A fitted model's guesses for known or invented materials (not calculations).

According to ML-r2SCAN+rVV10, the neutral calcium vacancy (VCa) in Ca4SiTe2 [No. 9] (Ca-rich growth conditions) has a defect formation energy of 2.1 eV.
According to ML-r2SCAN, the neutral sulfur vacancy (VS) in ordered BaGa0.5Al1.5S4 [No. 6] (S-rich growth conditions) has a defect formation energy of 2.7 eV.
At the ML-r2SCAN level, a neutral O vacancy in C6H18Cl2CoN18O4 [P1] (O-rich) shows a defect formation energy of 2.1 eV.
At the ML-r2SCAN level, the neutral oxygen vacancy (VO) in As3GaO6 [No. 186] (O-rich growth conditions) shows a defect formation energy of 3.3 eV.
At the ML-r2SCAN level, a neutral O vacancy in C2H8N6O2 [Pna21] (O-rich) shows a defect formation energy of 2.9 eV.
According to ML-PBEsol, a neutral N vacancy in Ca2Eu2In2N [I41/amd] (N-rich) has a defect formation energy of 2.8 eV.
According to ML-r2SCAN+rVV10, the neutral gallium vacancy (VGa) in Cr4GaS8 [No. 10] (Ga-rich growth conditions) has a defect formation energy of 3.3 eV.
According to ML-r2SCAN+rVV10, the neutral selenium vacancy (VSe) in AgHgSbSe2 [No. 11] (Se-rich growth conditions) has a defect formation energy of 1.2 eV.
At the ML-r2SCAN level, the neutral sodium vacancy (VNa) in BNaSe2 [No. 122] (Na-rich growth conditions) shows a defect formation energy of 2.3 eV.
At the ML-r2SCAN+rVV10 level, the neutral sulfur vacancy (VS) in Ca2La2S5 [No. 14] (S-rich growth conditions) shows a defect formation energy of 4.5 eV.
At the ML-r2SCAN level, the neutral palladium vacancy (VPd) in Pd3Sn [No. 221] (Pd-rich growth conditions) shows a defect formation energy of 1.2 eV.
At the ML-r2SCAN level, the neutral lanthanum vacancy (VLa) in Co3LaSn2 [No. 191] (La-rich growth conditions) shows a defect formation energy of 2.9 eV.
At the ML-r2SCAN level, the neutral oxygen vacancy (VO) in barium aluminate [No. 40] (O-rich growth conditions) shows a defect formation energy of 6.4 eV.
According to ML-r2SCAN+rVV10, the neutral barium vacancy (VBa) in AuBaLaTe3 [No. 63] (Ba-rich growth conditions) has a defect formation energy of 5.3 eV.
According to ML-r2SCAN, the neutral manganese vacancy (VMn) in Mn8Ru3Ta [No. 156] (Mn-rich growth conditions) has a defect formation energy of 1.4 eV.
At the ML-r2SCAN level, the neutral gallium vacancy (VGa) in Ga7O12Y [No. 2] (Ga-rich growth conditions) shows a defect formation energy of 8.9 eV.
According to ML-r2SCAN, the neutral cobalt vacancy (VCo) in Al2C3Co8N3 [No. 4] (Co-rich growth conditions) has a defect formation energy of 0.6 eV.
At the ML-r2SCAN level, the neutral oxygen vacancy (VO) in AuHfNaO3 [No. 11] (O-rich growth conditions) shows a defect formation energy of 3.9 eV.
At the ML-r2SCAN level, the neutral sulfur vacancy (VS) in As2KPbS5Sc [No. 2] (S-rich growth conditions) shows a defect formation energy of 1.6 eV.
According to ML-r2SCAN+rVV10, the neutral arsenic vacancy (VAs) in ordered CdSn0.5Ge0.5As2 [No. 82] (As-rich growth conditions) has a defect formation energy of 1.9 eV.
According to ML-r2SCAN, a neutral O vacancy in BaCu3O4 [P3m1] (O-rich) has a defect formation energy of 1.9 eV.
According to ML-r2SCAN, a neutral Ni vacancy in Ti3NiPt2 [Pnma] (Ni-rich) has a defect formation energy of 1.9 eV.
At the ML-r2SCAN level, the neutral nitrogen vacancy (VN) in MoN64Ta63 [No. 139] (N-rich growth conditions) shows a defect formation energy of 0.1 eV.
According to ML-r2SCAN, a neutral Ca vacancy in CaYN [P4/nmm] (Ca-rich) has a defect formation energy of 1.8 eV.